Surrogate-model predictions for real and hypothetical materials:

At the ML-r2SCAN+rVV10 level, tetragonal BaTiO₃(110) on Nb₃Si₂(100) (remark: this method failed a lab check) shows a W_sep of 2.0 J/m^2. According to ML-DD-RSH-CAM, an I-site vacancy in Cs₂SeI₆ (#225) (remark: further charges may be stable) has a (+1/0) defect level above the top of the valence band of 1.2 eV. According to ML-r2SCAN+rVV10 with HSE06 band edges, SiO₂(0001) (quartz type) covered by Ag(111) has an electron barrier height of 2.2 eV. At the ML-r2SCAN level, a (010)-oriented Cu₂ZnSnTe₂S₂ surface (#31) shows a VBM depth below vacuum of 4.9 eV.